Surrogate-model predictions

According to ML-HSE06, As migration by the vacancy mechanism in C (Fd-3m) (diamond-cubic, on C's site, paired with a vacancy of C, charge +1) has a migration barrier of 8.67 eV.
At the ML-HSE06 level, Cl_Si bound to a nearest-neighbour Si vacancy in charge state -1 in SiC (3C) shows a migration barrier of 4.88 eV.